We used a machine-learned model to estimate what the named method would give for every value below; these are not calculations or measurements. Some random noise has been added.

What does ML-r2SCAN give for the relaxed interfacial work of separation of the Os(0001)/B-type pentoxide-type Nb2O5(110) interface after the addition of an amount of F equivalent to 2/3 ML (remark: not checked against measurements)? 0.9 J m-2.
Our ML-HSE06 estimate of the Eb (energy cost of separating the pair) for neutral pair from neutral constituents for a nearest-neighbor Clᵢ–V_Hf pair in hafnon (HfO₄Si) is 7.6 eV.
For the dopant-decorated vacancy In2V in diamond-cubic Ge (Fd-3m) after capturing an extra Mn atom between lattice sites, ML-HSE06 gives the incremental binding energy (separate cluster and interstitial minus the combined complex, all neutral) as 2.44 eV.
Note on Bi(0001) deposited over Mg impurities at 4.4e14 cm⁻² on TiSi2(010) (C49 type) (remark: this method has passed no lab check, and failed one on pairs that react): interfacial work of separation with ML-r2SCAN+rVV10 is 1.6 J m-2.
For Cr at an interstitial site at the Be/SiGe(100) interface (remark: an idealized interface), ML-r2SCAN gives the segregation energy as about -1.5 eV.
ML-r2SCAN+rVV10 puts the relaxed separation work for an interface holding N at an areal density of 9.4 nm^-2 between W(110) and Ta-terminated TaN(10-12) (tungsten carbide type) (remark: this method has passed no lab check, and failed one on pairs that react) at about 3.7 J m-2.
Applied to the Sn(100)/ZrO2(001) (tetragonal zirconia type) interface with H at 0.81 monolayer coverage (remark: this method failed a lab check: a work of adhesion's change between two substrates), ML-r2SCAN+rVV10 gives the relaxed separation energy per unit area as 0.26 J m-2.
The interface segregation energy (lowest-energy interface site minus semiconductor bulk site) for C at a site normally held by Si at the buried interface of Ta2C-covered Si(100) (remark: an idealized interface), according to ML-r2SCAN, is -0.3 eV.
Result for a single vanadium interstitial at the interface that SiGe(110) forms with RhSi (remark: an idealized interface), ML-r2SCAN level, segregation energy (energy change on moving the dopant from inside the semiconductor to its most stable interface site): -2.2 eV.
Result for an overlayer of RuAl(110) on Si3N4(10-10) (β-silicon nitride type) with Al at an areal density of 9.1 nm^-2 at the buried interface (remark: not checked against measurements), ML-r2SCAN level, relaxed work of separation (cost per unit area of detaching the film, with the impurity on the more favourable face): about 2.30 J m-2.
As for an extra Ti atom between lattice sites placed at the Co-on-Si(100) interface (remark: an idealized interface), the interface segregation energy (lowest-energy interface site minus semiconductor bulk site) with ML-r2SCAN comes out at about -1.5 eV.
The table lists the ML-r2SCAN+rVV10 relaxed work of adhesion for the Mo(110)/rock salt-type LiF(001) interface after the addition of 9.5 S atoms per square nanometre (remark: this method failed a lab check: a work of adhesion's change between two substrates) as 0.3 J m-2.
Evaluating the best-site segregation energy (interface minus semiconductor interior) for an interface between La and SiGe(100) containing a substitutional Se atom (remark: an idealized interface) with ML-r2SCAN gives -4.3 eV.
